Calculated results with some random noise added

- alpha-Ge, V_Ge-H_i complex: approximate HSE06 binding energy with the Fermi level at mid-gap 1.99 eV
- orthorhombic Si2N2O, Al_Si substitution next to a B atom occupying a Si site: approximate HSE06 equilibrium binding energy at the valence band's top 0.33 eV